Estimates from a network trained on simulations for materials that may not exist (not calculations):

We ran ML-r²SCAN+rVV10 with HSE06 band edges on tetragonal Bi2OS2 (001) on top of cubic MgRh2O4 (110) and found that its ΔEv (Bi2OS2 relative to MgRh2O4) is 0.3 eV.
When the ScHf2N (010) surface in P2_1/m is calculated with ML-r2SCAN meta-GGA, the work function is 3.3 eV.